Estimated by a model fitted to DFT

Compound; Theory; Remark; Work of separation [J/m²]
ThP(100) on LiCl(100); ML-r²SCAN+rVV10; this method failed a lab check: work of separation; 0.46
Ta(110) on rock salt-structured TiC(110); ML-r²SCAN+rVV10; this method has passed no lab check, and failed one on pairs that react; 5.25
CoSi(111) on ZnO(10-10); ML-r²SCAN+rVV10; this method failed a lab check: work of separation; 2.14
Te(10-10) on Zn2SnO4(100) [spinel (110)]; ML-r²SCAN+rVV10; -; 0.73
SiTe2(0001) on Cu3Au(110); ML-r²SCAN+rVV10; -; 1.44
TaTe2(20-1) on Nb2Se(001); ML-r²SCAN+rVV10; -; 0.75
ScRh3(111) on TaS2(0001); ML-r²SCAN+rVV10; -; 2.57
Mo(100) on Cu(111); ML-r²SCAN+rVV10; -; 3.68
Pm-3m HoHg(110) on F-43m AlSb(110); ML-r²SCAN+rVV10; this method failed a lab check: work of separation; 1.63
YSe(100) on PrMg(100); ML-r²SCAN+rVV10; -; 1.4
Fm-3m Ag(110) on Ia-3 Sc2O3(110); ML-r²SCAN+rVV10; this method failed a lab check: work of separation; 0.91
LaRu2(111) on Mg(10-10); ML-r²SCAN+rVV10; -; 1.91
CaCrO4(100) on MgCl2(0001); ML-r²SCAN+rVV10; -; 0.23
ZrPtGe(001) on Rb2PtCl6(111); ML-r²SCAN+rVV10; this method failed a lab check: work of separation; 0.93
MnIr(112) on Ti2GaN(0001); ML-r²SCAN+rVV10; -; 4.79
Ce(001) on VSi-ended V3Si(001) (A15 structure); ML-r²SCAN+rVV10; this method has passed no lab check, and failed one on pairs that react; 3.07
ZrC(100) on MgSiAs2(110); ML-r²SCAN+rVV10; this method failed a lab check: work of separation; 1.53
Fm-3m ZrO2(110) on Pm-3m K3AuO(110); ML-r²SCAN+rVV10; -; 0.72
Ba2ZnBi2(010) on K3OI(110); ML-r²SCAN+rVV10; -; 0.35
TlBr(110) on Sb2Se3(101); ML-r²SCAN+rVV10; -; 0.26
Mo3Al2C(110) on ScAlN2(110) [wurtzite (10-10)]; ML-r²SCAN+rVV10; this method failed a lab check: work of separation; 2.84
Fdd2 Ba3P4(110) on Pnma PbBi2S4(001); ML-r²SCAN+rVV10; -; 0.89
NbTe4(111) on Os(0001); ML-r²SCAN+rVV10; -; 2.45
Y(0001) on Ti-ended orthorhombic perovskite-structured CaTiO3(010); ML-r²SCAN+rVV10; this method failed a lab check: a work of adhesion's change between two substrates; 2.69
hexagonal YSi2(10-11) on Pd(111); ML-r²SCAN+rVV10; -; 3.8
CoPt(001) on LaSeF(10-10); ML-r²SCAN+rVV10; this method failed a lab check: work of separation; 0.57
R-3 Ba2BiSbO6(0001) on C2/c BiVO4(11-1); ML-r²SCAN+rVV10; -; 0.89
Be(0001) on SrMg2N2(0001); ML-r²SCAN+rVV10; this method failed a lab check: work of separation; 1.16
HoTe(100) on Dy(0001); ML-r²SCAN+rVV10; -; 1.49
TiSi(210) on Na3OCl(100); ML-r²SCAN+rVV10; this method failed a lab check: work of separation; 1.3
HfN(100) on SrPd5(0001); ML-r²SCAN+rVV10; -; 3.42
CoGa(110) on ZrRh3(110); ML-r²SCAN+rVV10; -; 4.2